Calculated results with some random noise added

approximate HSE06 hybrid DFT predicts that Y on Al's site next to a vacancy of N in wurtzite AlN [P63mc] has a (−/2−) defect level above the top of the valence band of 5.14 eV.
approximate HSE06 hybrid DFT gives La on Hf's site next to Si on Hf's site in HfZrO4 [Pc] (an ordered alloy) (remark: the host may rearrange around La_Hf–Si_Hf(+1); the host may rearrange around La_Hf–Si_Hf(+2)) a (2+/+) defect level above the top of the valence band of 0.36 eV.
approximate HSE06 hybrid DFT gives N on As's site next to interstitial H in zinc-blende GaAs [F-43m] (remark: the host may rearrange around N_As–H_i(-1)) a (0/−) defect level above the top of the valence band of 1.13 eV.
approximate HSE06 hybrid DFT gives V_{O}–N_{O} in zircon-type HfO4Si (remark: the host may rearrange around N_O–v_O(+7); N_O–v_O(+7) may not be converged; the host may rearrange around N_O–v_O(+6); N_O–v_O(+6) may not be converged) a (7+/6+) defect level above the top of the valence band of -0.16 eV.
approximate HSE06 hybrid DFT gives V_{O}–Ca_{Hf} in baddeleyite-type HfO2 (remark: the host may rearrange around Ca_Hf–v_O(+2); a lower state of Ca_Hf–v_O(+2) may be missing) a (2+/0) defect level above the top of the valence band of 0.17 eV.
approximate HSE06 hybrid DFT predicts that P_{S}–C_{S} in 2H-MoS2 [P6_3/mmc, #194] (remark: C_S–P_S(-2) has its parts in two layers) has a (−/2−) defect level above the top of the valence band of 1.28 eV.
approximate HSE06 hybrid DFT predicts that Hf_{Zr}–C_{O} in monoclinic O2Zr [P2_1/c, #14] (remark: C_O–Hf_Zr(+6) may not be converged) has a (6+/4+) defect level above the top of the valence band of 2.54 eV.
approximate HSE06 hybrid DFT predicts that Zr_{Al}–Zn_{Al} in α-Al2O3 has a (0/−) defect level above the top of the valence band of 6.78 eV.
approximate HSE06 hybrid DFT predicts that O_{i}–Ge_{Y} in cubic O3Y2 [Ia-3, #206] has a (2+/+) defect level above the top of the valence band of 1.09 eV.
approximate HSE06 hybrid DFT predicts that Al_{Ge}–Al_{Ge} in alpha-quartz GeO2 (remark: the host may rearrange around Al_Ge–Al_Ge(+1); a lower state of Al_Ge–Al_Ge(+1) may be missing) has a (+/−) defect level above the top of the valence band of 1.43 eV.
approximate HSE06 hybrid DFT gives La_{Zr}–Al_{Si} in zircon-type O4SiZr (remark: Al_Si–La_Zr(+2) can rearrange into a lower defect; the host may rearrange around Al_Si–La_Zr(+2); the host may rearrange around Al_Si–La_Zr(+1)) a (2+/+) defect level above the top of the valence band of 0.34 eV.
approximate HSE06 hybrid DFT predicts that N_{O}–N_{O} in rhombohedral AlLaO3 [R-3c, #167] has a (3+/2+) defect level above the top of the valence band of 1.69 eV.